Estimated by a model fitted to DFT

β-Co(100)/Cu3Au-type VIr3(100) interface / ML-r2SCAN+rVV10 / ideal work of separation: 5.4 J m⁻²
rhombohedral PdCoO2(0001)/tetragonal TeO2(110) interface / ML-r2SCAN+rVV10 (remark: this method failed a lab check: work of separation) / ideal work of separation: 2 J m⁻²